These calculated values have been blurred a little, so none is exact

Q: What does approximate HSE06 give for a sulfur–sulfur defect pair (S_O–S_O) in m-HfO2 (remark: S_O–S_O(+6) may not be converged; the host may rearrange around S_O–S_O(+6); a level of S_O–S_O may be missing)?
A: The transition level below conduction band (+6/+4) is 4.94 eV.